Approximate values from a learned model for materials that may not exist (not first-principles results)

orthorhombic BaZnGeS4 (Fdd2, no. 43), boron substitutional on germanium / ML-r2SCAN+rVV10 with HSE06 band edges (remark: further charges may be stable) / transition level above valence band (0/-1): 1.1 eV
amorphous Mg44Si29Ti27 oxynitride with 50% N / ML-r2SCAN+rVV10 (remark: a learned potential made the glass) / density: 3.2 g/cm³
U2RhSi3 (P6/mmm), (10-10) surface / ML-r²SCAN / work function: 3.8 eV
orthorhombic scandium vanadate (Cmcm, no. 63), silicon substitutional on vanadium / ML-r2SCAN with HSE06 band edges (remark: further charges may be stable) / transition level above valence band (+1/0): 0.8 eV
triclinic MgMnVCr4SnO12 (P1, no. 1) / ML-HSE06, on the structure from r2SCAN+U / electronic permittivity: 4.7
triclinic Na2LaYS4 (P-1, no. 2), lanthanum antisite on the sulfur site / ML-HSE06 (remark: further charges may be stable) / transition level above valence band (+1/0): 2.7 eV
CoPtGa2O6 (P-31m), (0001) surface / ML-r2SCAN+U / surface energy: 0.9 J/m2
monoclinic calcium metavanadate (C2/c, no. 15) / ML-r2SCAN+U and HSE06 / electronic permittivity: 3.1
IrU2O6 (P42/mnm) / ML-r²SCAN / formation energy: -2.8 eV/atom
cubic Cu6ThNbSe8 (F-43m, no. 216), copper antisite on the niobium site / ML-r2SCAN with HSE06 band edges (remark: further charges may be stable) / transition level above valence band (+1/0): 0.4 eV
Nb2AlC on top of Si(100), with Te segregated at the interface / ML-r2SCAN with HSE06 band edges (remark: this method failed a lab check) / electron barrier: 0.2 eV
a-Sc0.8Tm0.2O1.5 on a Ge substrate / ML-r2SCAN with hybrid band edges (remark: a learned potential made the glass; this method failed a lab check; 4f levels left out) / electron barrier: 2.7 eV
monoclinic LiHoCdP2 (P2/m, no. 10) / ML-r²SCAN / mean electron effective mass: 0.5 m_e
Hg2CoS4 (R-3m), (10-14) surface / ML-r2SCAN+rVV10 / surface energy: 0.4 J/m2
W(110) on GaPO4(01−12) (berlinite structure) / ML-r2SCAN+rVV10 with HSE06 band edges / electron barrier: 2.5 eV
Co3In on amorphous HfO2 / ML-r²SCAN (remark: a learned potential made the glass) / unrelaxed work of separation: 0.6 J/m²
interface between Ir(001) and wurtzite-type ZnO(11−20) / ML-r2SCAN+rVV10 with HSE06 band edges / electron barrier: 0.4 eV
amorphous SiO2/HfO2 with a mixed-oxide dipole layer (50% Eu, 50% U) / ML-r²SCAN (remark: a learned potential made the glass; this method failed a lab check; the HfO2 is largely crystalline) / threshold shift: -0.24 V
In(101) on Sn-ended Zr2SnC(0001) (211 MAX structure) / ML-r2SCAN+rVV10 (remark: this method failed a lab check) / work of separation: 1.5 J/m²
(11-21)-oriented trigonal Mn9Nb3Pb2S16 surface (P-3, no. 147) / ML-RPBE / adsorption energy of H by RPBE: -0.1 eV
(100)-oriented orthorhombic TaNb2Au surface (Ama2, no. 40) / ML-r²SCAN / adsorption energy of OH by r2SCAN: -2.0 eV
monoclinic Ta3SBr6Cl (Cm, no. 8) / ML-r2SCAN+rVV10 / bulk modulus: 32 GPa
ZnHf6N3 (P21/m), (111) surface / ML-r2SCAN+rVV10 / work function: 4.0 eV
tetragonal Cu2TaS4 (I-42m, no. 121) / ML-r²SCAN / shear modulus: 13 GPa